La2Pt2O7 (Fd-3m) was studied in ML-DFT (r2SCAN), where its static dielectric constant equals 16.1.